Estimates for ideal, clean interfaces

With surrogate r2SCAN+rVV10, we obtain for the cubic LaPd3(110)/hexagonal Nb3Te4(10-10) interface a work per unit area to separate the interface into two free surfaces of 1.9 J/m2. Calculations on P-6m2 TaN(10-10) on P-3m1 BaMg2Bi2(0001) with surrogate r2SCAN+rVV10 (remark: this method failed a lab check: work of separation) yield a work per unit area to separate the interface into two free surfaces of 0.9 J/m2.